1. amorphous Ta48As43Sr9 oxide: ML-r2SCAN meta-GGA (remark: a learned potential made the glass) predicted electronic band gap taking tail states into account 3.62 eV
2. amorphous Sb68Al32 oxynitride with 36% N: ML-HSE06 hybrid DFT (remark: a learned potential made the glass) predicted electronic band gap taking tail states into account 2.74 eV
3. Se-Te glass (13 at.% Te, balance Se): ML-r2SCAN+D3 (remark: a learned potential made the glass) predicted band gap (tail states excluded) 1.39 eV
4. Se-Ga glass (35 at.% Ga, balance Se): ML-r2SCAN+D3 (remark: a learned potential made the glass) predicted band gap (tail states excluded) 1.79 eV
5. amorphous Sc59Al34Ti7 oxide: ML-r2SCAN meta-GGA (remark: a learned potential made the glass) predicted electronic band gap taking tail states into account 3.51 eV
6. Se-Ga-As-S glass (26 at.% Ga, 15 at.% As and 15 at.% S, balance Se): ML-HSE06 hybrid DFT (remark: a learned potential made the glass) predicted band gap (tail states excluded) 2.34 eV
7. amorphous Sb66Ta34 oxide: ML-HSE06 hybrid DFT (remark: a learned potential made the glass) predicted electronic band gap taking tail states into account 3.84 eV
8. magnesium silicon aluminum oxide glass (Si/(Mg+Si+Al) = 0.23, Al/(Mg+Si+Al) = 0.05): ML-HSE06 hybrid DFT (remark: a learned potential made the glass) predicted electronic band gap taking tail states into account 4.89 eV
9. SiMgON glass (28.3 at.% Si, 12.7 at.% Mg, 38.3 at.% O and 20.6 at.% N): ML-r2SCAN meta-GGA (remark: a learned potential made the glass) predicted electronic band gap taking tail states into account 3.39 eV
10. strontium aluminum tantalum oxide glass (Al/(Sr+Al+Ta) = 0.31, Ta/(Sr+Al+Ta) = 0.21): ML-r2SCAN meta-GGA (remark: a learned potential made the glass) predicted electronic band gap taking tail states into account 4.02 eV
11. amorphous S90Ti10 oxide: ML-r2SCAN meta-GGA (remark: a learned potential made the glass) predicted electronic band gap taking tail states into account 2.93 eV
12. tantalum aluminum oxide glass (Al/(Ta+Al) = 0.3): ML-r2SCAN meta-GGA (remark: a learned potential made the glass) predicted electronic band gap taking tail states into account 3.66 eV